Crystal  Space group  Theory  Remark  Result
amorphous C73H27 at 2.099 g/cm³  -  ML-r2SCAN+rVV10  a learned potential made the glass  Young's modulus 208 GPa
melt-quenched amorphous GaSbTe (atomic ratio Ga:Sb:Te = 20:18:62)  -  ML-r²SCAN  a learned potential made the glass  static dielectric constant 27.3
CsEr4Te2C10  Pbam  ML-r²SCAN  without LO-TO splitting  highest zone-center phonon 1903 cm⁻¹
SrHf2Ta4N10  Amm2  ML-r2SCANh  without LO-TO splitting  highest zone-center phonon 907 cm⁻¹